Task: estimate the ML-r2SCAN+rVV10 result for amorphous Si72Al28 oxynitride with 58% N (remark: a learned potential made the glass).
Answer: ρ 2.91 g/cm3

Task: estimate the ML-r2SCAN+rVV10 result for amorphous Si₁₇.₉Y₁₃.₅B₅.₁O₆₃.₆ (remark: a learned potential made the glass).
Answer: ρ 3.49 g/cm3

Task: estimate the ML-r2SCAN+rVV10 result for amorphous Ta₁₄.₇La₇.₁Ti₅.₈Si₄.₅O₆₇.₉ (remark: a learned potential made the glass).
Answer: ρ 6.23 g/cm3

Task: estimate the ML-r2SCAN+rVV10 result for amorphous Ta₁₇Bi₈P₅.₉O₆₉.₁ (remark: a learned potential made the glass).
Answer: ρ 6.92 g/cm3

Q: What does ML-r2SCAN+rVV10 give for amorphous Hf₁₈.₁Ga₁₁.₃Si₃.₆Zn₃.₃O₆₃.₇ (remark: a learned potential made the glass)?
A: The ρ is 7.25 g/cm3.

Q: What does ML-r2SCAN+rVV10 give for amorphous AgAsSe (atomic ratio Ag:As:Se = 4:38:58) (remark: a learned potential made the glass)?
A: The ρ is 4.66 g/cm3.

Task: estimate the ML-r2SCAN+rVV10 result for amorphous Hf₂₀.₇Al₇Sr₅.₉La₃.₃O₆₃ (remark: a learned potential made the glass).
Answer: ρ 7.25 g/cm3

Q: What does ML-r2SCAN+rVV10 give for amorphous Si₁₈.₉Ti₈.₂Ca₅Al₃.₆O₆₄.₄ (remark: a learned potential made the glass)?
A: The ρ is 2.75 g/cm3.

Q: What does ML-r2SCAN+rVV10 give for amorphous La60Ti28Si12 oxide (remark: a learned potential made the glass)?
A: The ρ is 5.37 g/cm3.

Q: What does ML-r2SCAN+rVV10 give for amorphous SbTeS (atomic ratio Sb:Te:S = 40:29:31) (remark: a learned potential made the glass)?
A: The ρ is 5.05 g/cm3.

Task: estimate the ML-r2SCAN+rVV10 result for amorphous Hf₁₅.₆Zr₁₁.₃Nb₅.₅O₆₇.₆ (remark: a learned potential made the glass).
Answer: ρ 7.22 g/cm3

Q: What does ML-r2SCAN+rVV10 give for amorphous Ni70Y17Ge13 oxide (remark: a learned potential made the glass)?
A: The ρ is 5.39 g/cm3.

Task: estimate the ML-r2SCAN+rVV10 result for amorphous Si–Sc–Al–O–N (22.7 at.% Si, 11 at.% Sc, 5.5 at.% Al, 42.6 at.% O and 18.3 at.% N) (remark: a learned potential made the glass).
Answer: ρ 3.02 g/cm3

Task: estimate the ML-r2SCAN+rVV10 result for amorphous Al24Ge31Se37Te8 (remark: a learned potential made the glass).
Answer: ρ 4.43 g/cm3

Q: What does ML-r2SCAN+rVV10 give for amorphous Ti76Si12Al12 oxide (remark: a learned potential made the glass)?
A: The ρ is 3.61 g/cm3.

Q: What does ML-r²SCAN give for amorphous CoZrNbB (atomic ratio Co:Zr:Nb:B = 63:12:3:22) (remark: a learned potential made the glass)?
A: The ρ is 7.96 g/cm3.

Task: estimate the ML-r2SCAN+rVV10 result for amorphous AsSeS (atomic ratio As:Se:S = 18:65:17) (remark: a learned potential made the glass).
Answer: ρ 3.93 g/cm3

Task: estimate the ML-r2SCAN+rVV10 result for amorphous Hf69Si23Ni8 oxide (remark: a learned potential made the glass).
Answer: ρ 7.58 g/cm3

Q: What does ML-r2SCAN+rVV10 give for amorphous Si91Co9 oxynitride with 64% N (remark: a learned potential made the glass)?
A: The ρ is 3.03 g/cm3.

Task: estimate the ML-r2SCAN+rVV10 result for amorphous Y₂₁.₃Al₁₅Hf₃.₁O₆₀.₆ (remark: a learned potential made the glass).
Answer: ρ 4.92 g/cm3

Q: What does ML-r2SCAN+rVV10 give for amorphous Zr72Si24Ta4 oxide (remark: a learned potential made the glass)?
A: The ρ is 4.85 g/cm3.

Q: What does ML-r²SCAN give for amorphous WSiB (atomic ratio W:Si:B = 73:8:19) (remark: a learned potential made the glass)?
A: The ρ is 16.31 g/cm3.

Task: estimate the ML-r2SCAN+rVV10 result for amorphous Hf₃₀.₁Ba₄.₉O₆₅ (remark: a learned potential made the glass).
Answer: ρ 8.70 g/cm3

Task: estimate the ML-r2SCAN+rVV10 result for amorphous Si–Zr–Al–O–N (21.4 at.% Si, 9.2 at.% Zr, 7.6 at.% Al, 40.2 at.% O and 21.6 at.% N) (remark: a learned potential made the glass).
Answer: ρ 3.51 g/cm3